Surrogate-model predictions

monoclinic HfO2, Mn-La pair (Mn_Hf–La_Hf); ML-estimated HSE; E_b for (La_Hf-Mn_Hf)^-2 formed from La_Hf^-1 + Mn_Hf^-1 (energy cost of separating the pair) 0.24 eV
3C-SiC [F-43m, #216], S-S pair (S_C–S_C); ML-estimated HSE (remark: shallow levels aren't counted); charge-state transition level (+4/+3) referenced to the VBM 1.68 eV
diamond cubic Si [Fd-3m], P on Si's site next to interstitial Si; ML-estimated HSE; E_b for Fermi energy at the conduction band edge (energy cost of separating the pair) 1.51 eV
ceria (CeO2), Zr-Ga pair (Zr_Ce–Ga_Ce); ML-predicted HSE; E_b for (Ga_Ce-Zr_Ce)^+1 formed from Ga_Ce^0 + Zr_Ce^+1 (energy cost of separating the pair) 0.58 eV
alpha-Al2O3 [R-3c, #167], Sn-N pair (Sn_Al–N_O); ML-estimated HSE (remark: shallow levels aren't counted); charge-state transition level (+2/+1) referenced to the VBM 0.86 eV
alpha-quartz SiO2 [P3221, #154], C-Ba pair (C_Si–Ba_Si); ML-predicted HSE; E_b for Fermi energy at the conduction band edge (energy cost of separating the pair) 1.18 eV
magnesium oxide (MgO), Zr-N pair (Zr_Mg–N_O); ML-HSE (remark: shallow levels aren't counted); charge-state transition level (0/−1) referenced to the VBM 6.29 eV
β-Si3N4, K-Ga pair (K_i–Ga_Si); ML-estimated HSE (remark: shallow levels aren't counted); charge-state transition level (+1/0) referenced to the VBM 0.07 eV
zinc oxide (ZnO), Sn-S pair (Sn_Zn–S_O); ML-predicted HSE; E_b for neutral pair from neutral constituents (energy cost of separating the pair) -0.01 eV
rock-salt ZrN [Fm-3m, #225], vacancy-mediated Re diffusion on the N sublattice; estimated r²SCAN; migration barrier 4.14 eV
baddeleyite (ZrO2), Si-Ge pair (Si_Zr–Ge_Zr); ML-HSE (remark: shallow levels aren't counted); charge-state transition level (0/−2) under the CBM 1.48 eV
hexagonal La2O3, Na-Zr pair (Na_i–Zr_La); ML-estimated HSE (remark: shallow levels aren't counted); charge-state transition level (+2/0) referenced to the VBM 4.68 eV
cuprite Cu2O [Pn-3m, #224], diffusion of interstitial Be, charge state +2; surrogate r²SCAN; migration barrier 0.63 eV
beta-Ga2O3, K-Sc pair (K_i–Sc_Ga); surrogate HSE; E_b for (Sc_Ga-K_i)^+1 formed from Sc_Ga^0 + K_i^+1 (energy cost of separating the pair) 0.12 eV
gallium nitride (GaN), Ta-Na pair (Ta_Ga–Na_Ga); estimated HSE; E_b for (Na_Ga-Ta_Ga)^0 formed from Na_Ga^-2 + Ta_Ga^+2 (energy cost of separating the pair) 2.08 eV
hafnium zirconium oxide (HfZrO4) [Pc, #7], Se-Fe pair (Se_O–Fe_Hf), ordered alloy; ML-estimated HSE (remark: shallow levels aren't counted); charge-state transition level (+1/−1) referenced to the VBM 2.13 eV
α-CaF2, Ni-C pair (Ni_i–C_F); ML-predicted HSE; E_b for (C_F-Ni_i)^+1 formed from C_F^0 + Ni_i^+1 (energy cost of separating the pair) 2.2 eV
h-BN, Na-Hf pair (Na_B–Hf_B); estimated HSE; E_b for Fermi energy at the conduction band edge (energy cost of separating the pair) 0.21 eV
zinc-blende ZnS [F-43m], Se on S's site next to interstitial Li; ML-HSE; E_b for Fermi energy at the conduction band edge (energy cost of separating the pair) 0.26 eV
zinc telluride (ZnTe), diffusion of interstitial Sn, charge state +4; ML-r²SCAN; migration barrier 1.4 eV
zinc-blende BAs [F-43m, #216], diffusion of interstitial Ru, charge state +2; ML-HSE; migration barrier 2.59 eV
aluminum nitride (AlN), Sn-Ga pair (Sn_Al–Ga_Al); ML-HSE (remark: shallow levels aren't counted); charge-state transition level (+1/−1) referenced to the VBM 4.49 eV
zinc-blende SiGe [F-43m, #216], Li-F pair (Li_i–F_i), ordered alloy; estimated HSE (remark: shallow levels aren't counted); charge-state transition level (+2/0) referenced to the VBM 0.06 eV
Sc2O3 [Ia-3], La migration by the interstitial mechanism, bixbyite, charge +3; ML-estimated r²SCAN; migration barrier 2.37 eV